Predictions of a model fitted to DFT for possibly hypothetical materials (not simulated directly):

ML-r²SCAN run on (130)-oriented VSr₂AsO₆ surface in Cmc2₁ finished: ionization energy = 4.97 eV
ML-r²SCAN run on Sr8Y2Ge2Te7 in C2/c, (111) surface finished: ionization energy = 3.27 eV
ML-r²SCAN run on (001)-oriented Al₄MgSe₇ surface in C2 finished: ionization energy = 6.07 eV
ML-r²SCAN run on (100)-oriented ordered Mg₀.₇₅Hg₀.₂₅Te surface in Cmce finished: ionization energy = 5.95 eV
ML-r²SCAN run on (312̄)-oriented Gd₃Ge₂O₆Cl₅ surface in C2/m finished: ionization energy = 7.52 eV
ML-r²SCAN run on Sm3SbO7 in Cmcm, (041) surface (remark: 4f levels left out) finished: ionization energy = 5.98 eV
ML-r2SCAN+rVV10 run on (100)-oriented SnNa₈P₄ surface in Fd3̄m finished: ionization energy = 3.05 eV
ML-r²SCAN run on (001)-oriented gallium tantalate surface in I4₁/a finished: ionization energy = 7.89 eV